# Values estimated by a neural network for materials that may not exist

With ML-r2SCAN+rVV10 with HSE06 band edges, we obtain for the Ir (001)–C (110) (diamond structure) interface a Schottky barrier Φ_n of 4.05 eV.

Calculations on Au(111) on CeO2(111) (fluorite structure) with ML-r2SCAN+rVV10 with HSE06 band edges yield a Schottky barrier Φ_n of 0.99 eV.

Calculations on the W (110)–Li2O (110) (antifluorite structure) interface with ML-r2SCAN+rVV10 with HSE06 band edges yield a Schottky barrier Φ_n of 2.87 eV.

Calculations on Rh(111) on MgF2(100) (rutile structure) with ML-r2SCAN+rVV10 with HSE06 band edges yield a Schottky barrier Φ_n of 3.15 eV.

With ML-r2SCAN+rVV10 with HSE06 band edges, we obtain for Ir(001) on YOF(0001) (rhombohedral oxyfluoride structure) a Schottky barrier Φ_n of 4.03 eV.

Calculations on the Pd (111)–Li2SiO3 (100) (lithium metasilicate structure) interface with ML-r2SCAN+rVV10 with HSE06 band edges yield a Schottky barrier Φ_n of 4.01 eV.

Calculations on the Cd (0001)–Ca-terminated CaZrO3 (010) (orthorhombic perovskite structure) interface with ML-r2SCAN+rVV10 with HSE06 band edges yield a Schottky barrier Φ_n of 2.12 eV.

Calculations on the Ca (001)–V2O5 (001) (shcherbinaite structure) interface with ML-r2SCAN+rVV10 with HSE06 band edges yield a Schottky barrier Φ_n of 0.38 eV.

Calculations on In(101) on BN(110) (zinc blende structure) with ML-r2SCAN+rVV10 with HSE06 band edges yield a Schottky barrier Φ_n of 2.06 eV.

With ML-r2SCAN+rVV10 with HSE06 band edges, we obtain for the Sr (001)–YF3 (001) (β-YF3 structure) interface a Schottky barrier Φ_n of 2.19 eV.

Calculations on Ag(111) on PbF2(110) (fluorite structure) with ML-r2SCAN+rVV10 with HSE06 band edges yield a Schottky barrier Φ_n of 2.47 eV.

With ML-r2SCAN+rVV10 with HSE06 band edges, we obtain for the Ag (001)–YF3 (001) (β-YF3 structure) interface a Schottky barrier Φ_n of 4.27 eV.

Calculations on the Nb (110)–La-terminated La2SiO5 (010) (X1 oxyorthosilicate structure) interface with ML-r2SCAN+rVV10 with HSE06 band edges yield a Schottky barrier Φ_n of 1.73 eV.

With ML-r2SCAN+rVV10 with HSE06 band edges, we obtain for Zn(0001) on LiF(110) (rock salt structure) a Schottky barrier Φ_n of 5.71 eV.

With ML-r2SCAN+rVV10 with HSE06 band edges, we obtain for Pd(111) on TiO2-ended BaTiO3(001) (cubic perovskite structure) a Schottky barrier Φ_n of 0.47 eV.

With ML-r2SCAN+rVV10 with HSE06 band edges, we obtain for the Zn (0001)–BaO-terminated BaSnO3 (001) (cubic perovskite structure) interface a Schottky barrier Φ_n of -0.26 eV.